# Surrogate-model predictions for known or invented materials (not simulated directly)

Within ML-r2SCAN+rVV10, KLi3In2S6 in P-3m1 is found to have an estimated band gap of 1.3 eV.